Surrogate-model predictions

Calculations on interstitial Co next to interstitial F in diamond cubic Si with estimated HSE06 (remark: shallow levels aren't counted) yield a transition level for +2/0 relative to the VBM of 0.26 eV. Calculations on the P_O substitutional defect with an extra Ni atom between lattice sites as its nearest neighbour in monoclinic HfO2 with ML-estimated HSE06 yield an equilibrium binding energy at the host's own trapped hole's level of -4.26 eV. With surrogate HSE06, we obtain for one Br atom in place of a host O atom immediately neighbouring the Ge_In substitutional defect in bixbyite In2O3 (remark: shallow levels aren't counted) a +4/+2 level relative to the VBM of 0.1 eV. Calculations on the C_N-Y_Si complex in orthorhombic Si2N2O with ML-HSE06 (remark: shallow levels aren't counted) yield a transition level above valence band (-1/-2) of 3.82 eV. Calculations on a nearest-neighbor pair of Zn at a Cd site and a P atom occupying a Te site in zinc-blende CdTe with ML-predicted HSE06 yield an energy gain upon P_Te(-1) + Zn_Cd(0) → P_Te–Zn_Cd(-1) of 0.04 eV. Calculations on Li at an interstitial site directly beside Zr at an interstitial site in monoclinic ZrO2 (P21/c) with ML-HSE06 yield a binding energy (positive if they attract) (Li_i(0) + Zr_i(-1) → Li_i–Zr_i(-1)) of 0.68 eV. Calculations on the Cu_Ga-Si_P pair in zinc-blende GaP with ML-estimated HSE06 (remark: shallow levels aren't counted) yield a ε(0/-1) above the valence band maximum of 0.06 eV. With estimated HSE06, we obtain for the C_O-Ca_Y pair in cubic Y2O3 (Ia-3) (remark: shallow levels aren't counted) a +3/+1 thermodynamic level (from VBM) of 3.04 eV. With ML-predicted HSE06, we obtain for a nearest-neighbor pair of a Cl interstitial and an Al_C substitution in zinc-blende SiC an association energy for Al_C(0) + Cl_i(+1) → Al_C–Cl_i(+1) of 1.11 eV. With ML-predicted HSE06, we obtain for a single Cu interstitial as a nearest neighbour of a single Ag atom replacing Al in α-Al2O3 a reaction energy gain for Ag_Al(-2) + Cu_i(+2) → Ag_Al–Cu_i(0) of 2.25 eV. Calculations on mobile interstitial Zr in the +2 charge state in InP (F-43m) (zinc-blende) with estimated r2SCAN yield an activation energy for migration of 1.5 eV. Calculations on an interstitial Li atom directly beside one In atom in place of a host Sn atom in alpha-SnO (P4/nmm) with ML-HSE06 yield a fixed-charge binding energy for In_Sn(-1) + Li_i(+1) → In_Sn–Li_i(0) of 0.3 eV. With ML-estimated r2SCAN, we obtain for diffusing Fe interstitials carrying total charge +3 in LiTaO3 (R3c) (rhombohedral) a hopping barrier for long-range diffusion of 1.91 eV. Calculations on the Ge_W substitutional defect and Li at a site normally held by W on neighbouring sites in 2H-WS2 (P63/mmc) with ML-HSE06 yield a neutral complex dissociation energy of 0.69 eV. With surrogate HSE06, we obtain for the 1NN complex of a single Ge atom replacing Si with one Be atom in place of a host Si atom in α-quartz SiO2 (remark: shallow levels aren't counted) a +1/0 charge-state transition energy above the VBM of 0.39 eV. With surrogate HSE06, we obtain for a complex of interstitial Fe and a Li_i interstitial in β-Ga2O3 a pair binding energy for a Fermi level at the host's own trapped hole's level of -0.57 eV.